Machine-learning estimates, not calculations

- Al1 N1 [P63mc, no. 186], Cr_i migration, wurtzite, 2+ charge state: ML-estimated r2SCAN meta-GGA migration barrier 2.39 eV
- La2 O3 [P-3m1, no. 164], V_O-mediated As_O diffusion, hexagonal, 1- charge state: ML-predicted HSE06 hybrid DFT migration barrier 2.96 eV
- C1 Si1 [P63mc, no. 186], V_C-mediated Sn_C diffusion, 4H, neutral charge state: ML-estimated r2SCAN meta-GGA migration barrier 5.91 eV
- C [Fd-3m, no. 227], V_C-mediated Ba_C diffusion, diamond-cubic, 2- charge state: estimated HSE06 hybrid DFT migration barrier 9.45 eV